Approximate values from a learned model:

Crystal, Theory, Remark, Work of adhesion (at most twice the metal's surface energy) [J/m²]
Nb(110) on WSi2(110) (molybdenum disilicide structure), ML-r²SCAN+rVV10, this method failed a lab check, 4.72